Q: What does ML-r2SCAN give for B2S6Sr (Cmce)?
A: The r2SCAN-calculated gap in the absence of spin-orbit effects is 2.65 eV.

Task: estimate the ML-r2SCAN result for F28Ge3Pb6Zr2 (C2/m).
Answer: r2SCAN-calculated gap in the absence of spin-orbit effects 4.85 eV

Q: What does ML-r2SCAN give for C12H15BrO (P21)?
A: The r2SCAN-calculated gap in the absence of spin-orbit effects is 3.81 eV.

Task: estimate the ML-r2SCAN result for AlNa4Se8Tl3 (I4/mcm).
Answer: r2SCAN-calculated gap in the absence of spin-orbit effects 0.64 eV

Q: What does ML-r2SCAN give for F12Li2Ra5 (C2/m)?
A: The r2SCAN-calculated gap in the absence of spin-orbit effects is 6.82 eV.

Task: estimate the ML-r2SCAN result for C2H13IO12Se2U (P-1).
Answer: r2SCAN-calculated gap in the absence of spin-orbit effects 2.47 eV

Q: What does ML-r2SCAN give for Cs5P3Sn (Pnma)?
A: The r2SCAN-calculated gap in the absence of spin-orbit effects is 1.21 eV.

Task: estimate the ML-r2SCAN result for AgAl5Te8 (P-42m).
Answer: r2SCAN-calculated gap in the absence of spin-orbit effects 1.28 eV

Q: What does ML-r2SCAN give for Ca2HInK2O20Si7Ti (P-1)?
A: The r2SCAN-calculated gap in the absence of spin-orbit effects is 3.90 eV.

Q: What does ML-r2SCAN give for AcLiTe2 (R-3m)?
A: The r2SCAN-calculated gap in the absence of spin-orbit effects is 1.73 eV.

Task: estimate the ML-r2SCAN result for BiCl6Cs2Tl (P21/c).
Answer: r2SCAN-calculated gap in the absence of spin-orbit effects 2.66 eV

Q: What does ML-r2SCAN give for Ca2O4Zr (Imma)?
A: The r2SCAN-calculated gap in the absence of spin-orbit effects is 4.15 eV.